Estimates for ideal, clean interfaces

## P6/mmm CoSn(0001) on Fd-3m PrMg2(100)
ML-predicted r²SCAN+rVV10 results
work of separation: 3.01 J/m²

## I4/mcm Nb$_{5}$Ge$_{3}$(110)/Fd-3m MgSc$_{2}$S$_{4}$(100) interface
ML-predicted r²SCAN+rVV10 results
remark: this method failed a lab check: work of separation
work of separation: 2.56 J/m²

## P6/mmm YGa2(11-20) on Fd-3m YNi2(110)
ML-predicted r²SCAN+rVV10 results
work of separation: 3.03 J/m²

## P4/nmm Ba$_{2}$OTe(001)/Fm-3m CdO(100) interface
ML-predicted r²SCAN+rVV10 results
work of separation: 0.62 J/m²